Estimates, from a fitted model

# ML-estimated volume resistivity [μΩ·cm]; ML-estimated thermal expansion coefficient [10⁻⁶ K⁻¹]; ML-estimated formation enthalpy [eV/atom]; ML-estimated highest phonon frequency ω_max [cm⁻¹]
EuFe2As1.8P0.2 = 431 16.6 -0.69 304
YSi2N2 = 42.7 6.9 -1.08 786
Pt-Mo compound Pt3Mo = 27.3 8.5 -0.22 190
Rb3Ta5AgP7 (rubidium tantalum silver phosphide) = 126 15.1 -0.72 427
Rh2HoB2C = 56 6.8 -0.62 1162
CoTe1.6815S0.0885 = 120 13.3 -0.26 281
Cu4GeMn = 30.7 15.6 -0.07 272
TaNiSe5 (tantalum nickel selenide) = 74 14.7 -0.56 299
VSi (vanadium silicide) = 58 10.1 -0.52 493
Ca3CdPt = 29.5 18.2 -0.61 200
Ca-Ti-Sn compound Ca5TiSn3 = 197 16.5 -0.66 242
Tb-Zr compound Tb2Zr = 101 9.5 -0.06 141
BaRu2Si2 (barium ruthenium silicide) = 60 9.6 -0.66 429
Co-W compound Co4W (I4/m, no. 87) = 49.9 9.3 -0.01 277
B2Ir5N = 52 7.6 -0.16 789
GeMo2C = 38.9 7.6 -0.16 607